formula  space group  case  functional  remark  result
Sn₇Co₃FeIn₃  Cmmm, #65  -  ML-DFT-r2SCAN  -  bulk modulus 79 GPa
Fe (110) contact to 1L-PtSe₂  -  -  ML-r2SCAN+rVV10  -  unrelaxed work of separation 1.81 J/m²
RhRu₃Fe₆Ga₅Sc₈  F4̄3m, #216  -  ML-DFT-r2SCAN  -  bulk modulus 121 GPa
hexagonal WN (101̄2)/cubic RuAl (110) interface  -  -  ML-r2SCAN+rVV10  this method failed a lab check  work of separation 5.16 J/m²
GaCu₃Te₄  Aea2, #41  -  ML-r2SCAN+rVV10  -  formation energy -0.17 eV/atom
Cu₂SrAs₂  C2/m, #12  -  ML-DFT-HSE06  -  predicted band gap 0.00 eV
VPO₄·H₂O  C2/c, #15  -  ML-r2SCAN+U and HSE06  -  electronic permittivity 3.06
melt-quenched amorphous Mg₅As₂₂Sb₁₄Te₅₉  -  -  ML-DFT-r2SCAN  a learned potential made the glass  static dielectric constant 31.3
Cu₆Sc₂Sr₂Zn₂O₁₃  Fmm2, #42  -  ML-DFT-r2SCAN  -  mean electron effective mass 1.37 m_e
B  R3̄m, #166  substitutional beryllium impurity, in the growth regime where the defect forms most readily  ML-r2SCAN with HSE06 band edges  further charges may be stable  formation energy with Fermi level in mid gap 1.02 eV
AlOCl  Pmmn  interstitial Al  ML-DFT-HSE06  further charges may be stable  transition level above valence band (+1/0) 6.62 eV
K2PbO3  Cmc21  -  ML-r2SCAN+rVV10  -  predicted band gap 1.78 eV